Learned estimates of DFT results (not simulated directly)

According to ML-r2SCAN+rVV10 with HSE06 band edges, S on Cl's site in Mg2BrCl3 (space group R-3m) (in the growth that favours it most) (remark: further charges may be stable) has a defect formation energy at mid-gap of 1.0 eV. At the ML-HSE06 level, GaSnTaO6 (space group P2/c, No. 13) shows a predicted band gap Eg of 4.7 eV. At the ML-HSE06 level, Ni3BiN (space group Pm-3m, No. 221) shows a predicted band gap Eg of 0.0 eV. According to ML-r2SCAN, the AgMg7V8O16(01-1) surface (space group P-1, No. 2) has a work function of 2.6 eV. According to an ML model of a learned potential, a-Ga–Ge–As–Se (17 at.% Ga, 13 at.% Ge, 4 at.% As and 66 at.% Se) has a ρ of 4.3 g/cm³. According to ML-HSE06, Sr2CuTe4O10F2 (space group P-1, No. 2) has an optical dielectric constant of 3.4. According to ML-r2SCANh, PbZrO4 (space group P21, No. 4) (remark: without LO-TO splitting) has a highest Γ-point phonon frequency of 721 cm^-1. According to ML-r2SCAN, quasi-harmonic to first order, Li4IrIn2 (space group R-3m, No. 166) has a r²SCAN orientation-averaged coefficient of linear thermal expansion at room temperature of 25 ×10⁻⁶ K⁻¹. According to ML-r2SCAN, the Sr–O exchange defect in Sr3Ge2O7 (space group I4/mmm, No. 139) (charge: 0) has a total energy change on exchanging the positions of two nearby atoms of 10.6 eV. At the ML-r2SCAN+rVV10 with HSE06 band edges level, Fm-3m NdSb(100) on Fm-3m NaCl(100) (remark: this method failed a lab check; 4f levels left out) shows a barrier height ΦBn of 2.2 eV. At the ML-RPBE level, the YAgAu3(10-2) surface (space group P21/m, No. 11) shows an adsorption energy of CO calculated with the RPBE functional of -0.4 eV. According to ML-HSE06, the (110) surface of LaBi2O4I (space group P4/mmm) (from the bulk band edges) has an IP of 6.1 eV. According to ML-r2SCAN with HSE06 band edges, Sr_Ag in AgGaS2 (space group I-42d, No. 122) (in the growth that favours it most) (remark: further charges may be stable) has a defect formation energy at mid-gap of 1.2 eV. According to ML-r2SCAN, the LiScF4(031) surface (space group Pbcn, No. 60) (from the bulk band edges) has an IP of 10.1 eV. According to ML-r2SCAN, Cs3LiHf2O6 (space group Pmc21, No. 26) has a predicted band gap Eg of 4.4 eV. At the ML-r2SCAN+rVV10 level, the CdZn(CN2)2(101) surface (space group I-42d, No. 122) (from the bulk band edges) shows an IP of 6.2 eV. At the ML-r2SCAN level, V_O^0 in Ba2Pt3SnO12 (space group Cm, No. 8) (O-rich) shows a formation energy E_f of 0.0 eV. At the ML-r2SCAN level, the CeMoN(001) surface (space group P4/nmm, No. 129) shows a r²SCAN adsorption energy of F of -2.4 eV. At the ML-r2SCAN with HSE06 band edges level, PdPb2 on AlSb(001) (remark: this method failed a lab check) shows a barrier height ΦBn of 1.0 eV. According to ML-r2SCAN+rVV10, AuBiRu2 (space group R-3m, No. 166) has a modulus of rigidity (G) of 35 GPa. At the ML-r2SCAN level, the Ge–Zr exchange defect in Co2ZrGe (space group Fm-3m, No. 225) (charge: 0) shows a total energy change on exchanging the positions of two nearby atoms of 2.5 eV. According to ML-r2SCAN+rVV10, amorphous Te55Hf31Mg14 oxide (remark: a learned potential made the glass) has a ρ of 6.3 g/cm³. According to ML-r2SCAN, Sr3YAu2O9 (space group P63/mmc, No. 194) (remark: without LO-TO splitting) has a highest Γ-point phonon frequency of 714 cm^-1. According to ML-r2SCAN, quasi-harmonic to first order, TbNbO4 (space group P2/c, No. 13) has a r²SCAN orientation-averaged coefficient of linear thermal expansion at room temperature of 8 ×10⁻⁶ K⁻¹. According to ML-r2SCAN, a dilute Ga dopant in Cu (space group Fm-3m, No. 225) has a solution energy relative to the elemental solute of -0.4 eV. According to ML-r2SCAN with HSE06 band edges, a Zn contact on 3C-SiC(100) (remark: this method failed a lab check) has a barrier height ΦBn of 0.4 eV. At the ML-HSE06 level, the (100) surface of Ga3Cu3Sn2B8O24 (space group P21/c) (from the bulk band edges) shows an IP of 8.4 eV. At the ML-r2SCAN+rVV10 with HSE06 band edges level, the Re(0001)/ML MoTe2 contact (remark: this method failed a lab check) shows a barrier height ΦBn of 0.6 eV. At the ML-r2SCAN level, a-Si-La-Ta-O-N (cation ratio Si:La:Ta = 37:35:28, N/(N+O) = 0.23) (remark: a learned potential made the glass) shows a per-atom formation energy of -2.8 eV atom⁻¹. At the ML-r2SCAN+rVV10 level, a-Ge0.7Al0.3Ox (remark: a learned potential made the glass) shows a Young's modulus of 65 GPa. According to ML-PBEsol, Na2Mn4O7 (space group P-1, No. 2) has a modulus of rigidity (G) of 58 GPa. At the ML-r2SCAN with HSE06 band edges level, F_O in Zr3SiO8 (space group I-42m, No. 121) (in the growth that favours it most) (remark: further charges may be stable) shows a defect formation energy at mid-gap of -1.0 eV.